Learned estimates of DFT results (not simulated directly)

ML-r2SCAN meta-GGA gives CdNi3Pd4F16 (P1) a r2SCAN gap without the coupling of 1.10 eV.

ML-r2SCAN meta-GGA predicts that Cu2Ta3NbO11 (C2/c) has a r2SCAN gap without the coupling of 1.33 eV.

ML-r2SCAN meta-GGA predicts that Pb$_{2}$HfGeO$_{6}$ (I4mm, tetragonal) has a r2SCAN gap without the coupling of 2.73 eV.

ML-r2SCAN meta-GGA gives Zn$_{3}$(NO$_{4}$)$_{2}$ (Cmce, orthorhombic) a r2SCAN gap without the coupling of 3.23 eV.

ML-r2SCAN meta-GGA gives Na$_{2}$PaBr$_{6}$ (P4$_{2}$/mnm, tetragonal) a r2SCAN gap without the coupling of 1.35 eV.

ML-r2SCAN meta-GGA gives NaLa$_{2}$AgF$_{8}$ (P$\bar{6}$m2, hexagonal) a r2SCAN gap without the coupling of 3.88 eV.

ML-r2SCAN meta-GGA gives La$_{6}$V$_{3}$Se$_{2}$Br$_{9}$O$_{9}$ (P2$_{1}$, monoclinic) a r2SCAN gap without the coupling of 0.90 eV.

ML-r2SCAN meta-GGA gives Sn$_{2}$H$_{6}$C$_{3}$N$_{6}$O$_{4}$ (P2$_{1}$, monoclinic) a r2SCAN gap without the coupling of 3.56 eV.

ML-r2SCAN meta-GGA predicts that BaBi$_{2}$S$_{4}$ (Pnma, orthorhombic) has a r2SCAN gap without the coupling of 1.70 eV.

ML-r2SCAN meta-GGA predicts that RbZrReN$_{4}$ (P2$_{1}$/m, monoclinic) has a r2SCAN gap without the coupling of 2.27 eV.

ML-r2SCAN meta-GGA predicts that BaSr$_{3}$Mg$_{8}$Sb$_{8}$ (P$\bar{1}$, triclinic) has a r2SCAN gap without the coupling of 0.99 eV.

ML-r2SCAN meta-GGA gives Cs$_{4}$Al$_{2}$In$_{2}$As$_{7}$ (C2/c, monoclinic) a r2SCAN gap without the coupling of 0.98 eV.

ML-r2SCAN meta-GGA predicts that RbYO$_{2}$ (Fd$\bar{3}$m, cubic) has a r2SCAN gap without the coupling of 4.10 eV.

ML-r2SCAN meta-GGA gives Na$_{2}$Ga$_{2}$O(OH)$_{6}$ (Aea2, orthorhombic) a r2SCAN gap without the coupling of 4.42 eV.

ML-r2SCAN meta-GGA gives Mg$_{3}$AsP$_{2}$ (P$\bar{6}$2m, hexagonal) a r2SCAN gap without the coupling of 0.38 eV.

ML-r2SCAN meta-GGA predicts that Fr$_{2}$GeI$_{2}$Se$_{2}$ (I4/mmm, tetragonal) has a r2SCAN gap without the coupling of 0.91 eV.

ML-r2SCAN meta-GGA gives C$_{10}$H$_{13}$N$_{3}$O$_{7}$ (P2$_{1}$, monoclinic) a r2SCAN gap without the coupling of 3.08 eV.

ML-r2SCAN meta-GGA gives Ba$_{3}$Sn$_{2}$MoO$_{9}$ (C2/m, monoclinic) a r2SCAN gap without the coupling of 0.80 eV.

ML-r2SCAN meta-GGA gives AgSiP (R3m) a r2SCAN gap without the coupling of 0.89 eV.

ML-r2SCAN meta-GGA predicts that BeZrO3 (R-3) has a r2SCAN gap without the coupling of 4.71 eV.

ML-r2SCAN meta-GGA gives Ba5BiSb3ClF3 (Pmn21) a r2SCAN gap without the coupling of 0.82 eV.

ML-r2SCAN meta-GGA predicts that Ge20H12Cd3N2O12 (P-1) has a r2SCAN gap without the coupling of 2.06 eV.

ML-r2SCAN meta-GGA gives LaVO$_{4}$ (I4$_{1}$/amd, tetragonal) a r2SCAN gap without the coupling of 3.45 eV.

ML-r2SCAN meta-GGA gives FrTl$_{4}$F$_{5}$ (Immm, orthorhombic) a r2SCAN gap without the coupling of 3.05 eV.